Properties predicted by machine learning for possibly hypothetical materials.

According to ML-r²SCAN+rVV10 with HSE06 band edges, V(110) in contact with ScN(001) (rock salt type) has an electron barrier of -0.48 eV.
According to ML-r²SCAN+rVV10, the (111) surface of Zr5MoSi4 in P4/m has a surface energy of 2.41 J/m².
According to ML-DFT-r2SCAN, Sm3CuHf4 in P2/m, monoclinic has a bulk modulus of 68 GPa.
According to ML-DFT-r2SCAN, a-Zr-B-Si (10 at.% B and 4 at.% Si, balance Zr) (remark: a learned potential made the glass) has a density of 6.32 g/cm³.
At the ML-r²SCAN+rVV10 level, melt-quenched amorphous silicon gallium boron aluminum oxide (Si0.38Ga0.22B0.22Al0.18O1.69) (remark: a learned potential made the glass) shows a density of 2.77 g/cm³.
At the ML-DFT-r2SCAN level, W2LaKO8 in Pca21, orthorhombic shows a static permittivity of 14.5.
At the ML-r²SCAN+rVV10 level, Zn(0001) in contact with HfO2(111) (baddeleyite structure) (remark: this method failed a lab check) shows a work of separation of 0.60 J/m².
At the ML-DFT-HSE06 level, C on O's site in TiSi3O8 in P3221 (remark: further charges may be stable) shows a transition level above valence band (0/-1) of 4.25 eV.